Calculated results with some random noise added

C, Si_C + V_C complex with charge -2, diamond-cubic by approximate HSE06 => migration barrier (in all three dimensions) 7.87 eV
BN (P63/mmc), P atom at an interstitial site, q = -1, hexagonal by approximate HSE06 => migration energy (within the (0 0 1) plane) 0.11 eV
Al2O3 (C2/m), interstitial gallium diffusion, θ-phase, charge +3 by approximate HSE06 => migration barrier (along [0 1 0]) 0.88 eV
LaAlO3 (R-3c), He in interstitial configuration in charge state 0, rhombohedral by approximate HSE06 => migration barrier (in all three dimensions) 0.39 eV